Surrogate-model predictions

formula; functional; remark; work of separation [J/m²]
tetragonal CaHCl (001) with a fcc Au (100) overlayer; surrogate r2SCAN+rVV10; this method failed a lab check: work of separation; 0.37
P6222 NbSi2(10-10) on P63/mmc Lu(10-10); surrogate r2SCAN+rVV10; -; 3.7
tetragonal Ba2CaWO6 (110) with a hcp Tl (0001) overlayer; surrogate r2SCAN+rVV10; this method failed a lab check: work of separation; 0.62
orthorhombic Cr3C2 (001) with a tetragonal Zr3Te (110) overlayer; surrogate r2SCAN+rVV10; -; 4.28